Estimates, from a fitted model

# ML-estimated highest zone-centre phonon frequency [cm⁻¹]; ML-estimated melting point [K]; ML-estimated Debye temperature θ_D [K]; ML-estimated thermal conductivity [W/(m K)]
Na2RuHF7: 1217 703 314 1.5
LiCuO2: 639 1146 459 9
Fe₀.₇₉₁Mn₀.₃Al₁.₉₀₈O₄ (iron manganese aluminum oxide): 799 2001 690 6.3
Sr8Al10.65Si35.35: 451 1189 436 13
K2As2Pt: 299 1064 180 1.2
Pb2SrWO6: 824 1536 255 1.1
GaSrGeH: 1143 979 334 4.1
Ag₈NCl₅ (I4₁/a, tetragonal): 460 731 135 0.33